Surrogate-model predictions

Task: estimate the estimated HSE06 result for Ta_int [+5] in hexagonal La2O3.
Answer: migration barrier 1.65 eV

Q: What does surrogate HSE06 give for the +3 state of Fe_int in LaAlO3 (R-3c) (rhombohedral)?
A: The kinetic barrier to long-range diffusion is 2.1 eV.